According to ML-r2SCAN+rVV10, amorphous Co52Ti41Y7 oxide (remark: a learned potential made the glass) has a density of 4.79 g/cm³.
According to ML-HSE06, TiSnO$_4$ (P4$_2$/mnm, no. 136) has a static dielectric constant of 53.6.
According to ML-r2SCAN, TiSn$_2$O$_4$(110) surface (P4$_2$/mbc, no. 135) has a surface energy of 0.27 J/m2.
According to ML-HSE06 + spin-orbit coupling, the interface of AlAs$_{1-x}$Sb$_x$ (x = 0.1875) with In$_x$Al$_{1-x}$As (x = 0.8125), (001) orientation, at the in-plane lattice constant of InAs (remark: this method failed a lab check) has an electron barrier from the first layer into the second of -0.60 eV.